Values estimated by a neural network for possibly hypothetical materials

tetragonal CaLiSeF (P4/nmm, tetragonal) was studied in ML-r²SCAN, where its mn* parallel to the (001) plane equals 0.52 m₀. Within ML-r²SCAN, Ba3In2Se4S2 (I4/mmm) is found to have a mn* parallel to the (001) plane of 0.192 m₀. Within ML-r²SCAN+rVV10, tetragonal antimony pentachloride (P4/n, tetragonal) is found to have a mn* parallel to the (001) plane of 0.87 m₀. hexagonal SrZrN₂ (P6₃/mmc, hexagonal) was studied in ML-r²SCAN, where its mn* parallel to the (001) plane equals 0.33 m₀. Within ML-r²SCAN, tetragonal Cs₂Tl₂PdRuCl₆F₆ (I4/mmm, tetragonal) is found to have a mn* parallel to the (001) plane of 17.8 m₀. Ag2MnF6 (P42/mnm) was studied in ML-r²SCAN, where its mn* parallel to the (001) plane equals 2.61 m₀. tetragonal Rb₂PtBrCl₃ (I4mm, tetragonal) was studied in ML-r²SCAN+rVV10, where its mn* parallel to the (001) plane equals 0.88 m₀. Within ML-r²SCAN+rVV10, rhombohedral NiAu₃S₂ (R-3m, rhombohedral) is found to have a mn* parallel to the (001) plane of 0.52 m₀. rhombohedral calcium stannate (R3c, rhombohedral) was studied in ML-r²SCAN, where its mn* parallel to the (001) plane equals 0.37 m₀. Within ML-r²SCAN, rhombohedral Rb₂ZnPu₃O₁₂ (R-3m, rhombohedral) is found to have a mn* parallel to the (001) plane of 8.8 m₀. tetragonal ScTi₂Nb₂FeO₁₂ (I4, tetragonal) was studied in ML-r²SCAN, where its mn* parallel to the (001) plane equals 7.6 m₀. rhombohedral CsMg₄As₃ (R-3m, rhombohedral) was studied in ML-r²SCAN+rVV10, where its mn* parallel to the (001) plane equals 0.251 m₀. hexagonal MgMo₂RuWS₆O₅ (P6₃mc, hexagonal) was studied in ML-r²SCAN+U, where its mn* parallel to the (001) plane equals 2.12 m₀. tetragonal K₅Pr₄Ge₄O₁₆F (I-4, tetragonal) was studied in ML-r²SCAN, where its mn* parallel to the (001) plane equals 0.52 m₀. Within ML-r²SCAN, tetragonal La₂WO₆ (P4₂/mnm, tetragonal) is found to have a mn* parallel to the (001) plane of 2.40 m₀. Within ML-r²SCAN+rVV10, K3In5Te10Pb (I4/mcm) is found to have a mn* parallel to the (001) plane of 0.43 m₀. Within ML-r²SCAN, rhombohedral ErSb(SeO₄)₂ (R-3m, rhombohedral) is found to have a mn* parallel to the (001) plane of 0.91 m₀. trigonal La₃Bi₂MoO₉ (P-3m1, trigonal) was studied in ML-r²SCAN+U, where its mn* parallel to the (001) plane equals 0.74 m₀. rhombohedral Rb₂ThI₆ (R-3, rhombohedral) was studied in ML-r²SCAN+rVV10, where its mn* parallel to the (001) plane equals 7.3 m₀. tetragonal Ag₂PtF₆ (P4₂/mnm, tetragonal) was studied in ML-r²SCAN, where its mn* parallel to the (001) plane equals 2.11 m₀. trigonal Sr₃Rh₂Ge₄O₁₄ (P321, trigonal) was studied in ML-r²SCAN, where its mn* parallel to the (001) plane equals 5.5 m₀. trigonal LiAgF₂ (P3m1, trigonal) was studied in ML-r²SCAN+rVV10, where its mn* parallel to the (001) plane equals 0.60 m₀. rhombohedral AlCrF₆ (R-3, rhombohedral) was studied in ML-r²SCAN+U, where its mn* parallel to the (001) plane equals 6.2 m₀. Within ML-r²SCAN+U+rVV10, trigonal K₂MnCr₃SeCl₁₂ (P3m1, trigonal) is found to have a mn* parallel to the (001) plane of 5.1 m₀. Within ML-r²SCAN+rVV10, Fr2NpI2Br4 (I4/mmm) is found to have a mn* parallel to the (001) plane of 13.9 m₀. Within ML-r²SCAN, trigonal Fr₃V₅O₁₄ (P31m, trigonal) is found to have a mn* parallel to the (001) plane of 1.96 m₀. Within ML-r²SCAN, hexagonal SrPtO₃ (P6₃22, hexagonal) is found to have a mn* parallel to the (001) plane of 7.9 m₀. Within ML-r²SCAN, hexagonal Sr₅(PO₄)₃Br (P6₃/m, hexagonal) is found to have a mn* parallel to the (001) plane of 0.49 m₀. Within ML-r²SCAN+rVV10, rhombohedral Tl₄La₃US₈ (R-3m, rhombohedral) is found to have a mn* parallel to the (001) plane of 1.15 m₀. trigonal CsHgScF₆ (P312, trigonal) was studied in ML-r²SCAN, where its mn* parallel to the (001) plane equals 0.94 m₀. hexagonal CsInO₂ (P6₃/mmc, hexagonal) was studied in ML-r²SCAN, where its mn* parallel to the (001) plane equals 0.29 m₀. InBi2O4Cl (P4/mmm) was studied in ML-r²SCAN, where its mn* parallel to the (001) plane equals 0.242 m₀.